Estimates from a network trained on simulations for possibly hypothetical materials (not first-principles results):

Nb(110)/LaOCl(001) by ML-r²SCAN+rVV10 (remark: this method failed a lab check) => min(W_sep, 2γ_metal) 0.71 J/m²
RuAl(110)/Nb2O5(111) by ML-r²SCAN+rVV10 (remark: this method failed a lab check) => min(W_sep, 2γ_metal) 1.38 J/m²
Au(111)/Li2SiO3(100) by ML-r²SCAN+rVV10 (remark: this method failed a lab check) => min(W_sep, 2γ_metal) 0.489 J/m²
Al(001)/SnO2(110) by ML-r²SCAN+rVV10 (remark: this method failed a lab check) => min(W_sep, 2γ_metal) 1.97 J/m²